# Values estimated by a neural network for possibly hypothetical materials (not first-principles results)

We ran ML-HSE06 on an Ag monovacancy (V_Ag) in trigonal KSr₄Ag₃Sb₄ (P321, No. 150) (remark: further charges may be stable) and found that its transition level below conduction band (0/-1) is 0.7 eV.

When a Nb substitutional on Hf (Nb_Hf) in orthorhombic MgHf₂O₅ (Cmcm, No. 63) is calculated with ML-HSE06 (remark: further charges may be stable), the transition level below conduction band (0/-1) is 1.2 eV.

When a Sb substitutional on Te (Sb_Te) in tetragonal ordered Mg₀.₅Zn₀.₅Te (I4̄2d, No. 122) is calculated with ML-r2SCAN+rVV10 with HSE06 band edges (remark: further charges may be stable), the transition level below conduction band (0/-1) is 2.0 eV.

We ran ML-HSE06 on I on O's site in Lu2Sn2O7 (Fd-3m) (remark: further charges may be stable) and found that its transition level below conduction band (0/-1) is 0.4 eV.

When Al on Nd's site in RbNdMo2O8 (Pbcn) is calculated with ML-r2SCAN with HSE06 band edges (remark: further charges may be stable; 4f levels left out), the transition level below conduction band (0/-1) is 0.3 eV.

When an O monovacancy (V_O) in triclinic Te₂₀O₄₁ (P1, No. 1) is calculated with ML-DD-RSH-CAM (remark: further charges may be stable), the transition level below conduction band (0/-1) is 1.4 eV.

When a Gd substitutional on Hf (Gd_Hf) in trigonal Hf₂(SiN₂)N₂ (P3̄m1, No. 164) is calculated with ML-DD-RSH-CAM (remark: further charges may be stable; 4f levels left out), the transition level below conduction band (0/-1) is 2.8 eV.

We ran ML-HSE06 on a Sb substitutional on Tl (Sb_Tl) in monoclinic TlIn₃S₅ (P2₁/m, No. 11) (remark: further charges may be stable) and found that its transition level below conduction band (0/-1) is 0.3 eV.

We ran ML-r2SCAN with HSE06 band edges on interstitial O (Oᵢ) in rhombohedral AuScO₂ (R3̄m, No. 166) (remark: further charges may be stable) and found that its transition level below conduction band (0/-1) is 1.8 eV.

When a Cu substitutional on Zn (Cu_Zn) in hexagonal zinc monosulfide (ZnS) (P6₃mc, No. 186) is calculated with ML-r2SCAN with HSE06 band edges (remark: further charges may be stable), the transition level below conduction band (0/-1) is 2.3 eV.

We ran ML-r2SCAN with HSE06 band edges on an O monovacancy (V_O) in triclinic C₈H₁₅N₃O₃S (P1̄, No. 2) (remark: further charges may be stable) and found that its transition level below conduction band (0/-1) is 0.6 eV.

When a N substitutional on Te (N_Te) in rhombohedral In₆TeO₁₂ (R3̄, No. 148) is calculated with ML-r2SCAN with HSE06 band edges (remark: further charges may be stable), the transition level below conduction band (0/-1) is 1.2 eV.

When a P substitutional on S (P_S) in monoclinic niobium trisulphide (NbS₃) (P2₁/c, No. 14) is calculated with ML-r2SCAN+rVV10 with HSE06 band edges (remark: further charges may be stable), the transition level below conduction band (0/-1) is 0.2 eV.

We ran ML-r2SCAN with HSE06 band edges on interstitial P (Pᵢ) in cubic Tl₃BP₄ (P4̄3m, No. 215) (remark: further charges may be stable) and found that its transition level below conduction band (0/-1) is 0.3 eV.

When a N substitutional on S (N_S) in tetragonal In₂SiS (I4̄2d, No. 122) is calculated with ML-r2SCAN with HSE06 band edges (remark: further charges may be stable), the transition level below conduction band (0/-1) is 1.2 eV.

We ran ML-r2SCAN+rVV10 with HSE06 band edges on a Te monovacancy (V_Te) in monoclinic Cu₂HgSiTe₂S₂ (C2, No. 5) (remark: further charges may be stable) and found that its transition level below conduction band (0/-1) is 0.2 eV.

We ran ML-DD-RSH-CAM on a P substitutional on S (P_S) in monoclinic barium disulfide (BaS₂) (C2/c, No. 15) (remark: further charges may be stable) and found that its transition level below conduction band (0/-1) is 1.4 eV.

When a F substitutional on O (F_O) in rhombohedral Li₄Cu₄SnO₆ (R3̄, No. 148) is calculated with ML-r2SCAN with HSE06 band edges (remark: further charges may be stable), the transition level below conduction band (0/-1) is 0.6 eV.

When a Tc substitutional on Cd (Tc_Cd) in monoclinic CdSiAsP (Cc, No. 9) is calculated with ML-DD-RSH-CAM (remark: further charges may be stable), the transition level below conduction band (0/-1) is 0.4 eV.

When an Y substitutional on U (Y_U) in monoclinic Na₃Ca₂US₆ (C2/m, No. 12) is calculated with ML-DD-RSH-CAM (remark: further charges may be stable), the transition level below conduction band (0/-1) is 2.4 eV.

We ran ML-DD-RSH-CAM on a Zr substitutional on Tb (Zr_Tb) in trigonal CuTbS₂ (P3m1, No. 156) (remark: further charges may be stable; 4f levels left out) and found that its transition level below conduction band (0/-1) is 0.3 eV.

We ran ML-r2SCAN with HSE06 band edges on a Li substitutional on Zn (Li_Zn) in monoclinic ordered ZnSiSb₀.₅As₁.₅ (C2, No. 5) (remark: further charges may be stable) and found that its transition level below conduction band (0/-1) is 1.4 eV.

We ran ML-r2SCAN+rVV10 with HSE06 band edges on a Cl substitutional on S (Cl_S) in tetragonal aluminium thiophosphate (AlPS₄) (P4̄2c, No. 112) (remark: further charges may be stable) and found that its transition level below conduction band (0/-1) is 1.8 eV.

When S vacancy in Ga2TeS (P3m1) is calculated with ML-HSE06 (remark: further charges may be stable), the transition level below conduction band (0/-1) is 0.4 eV.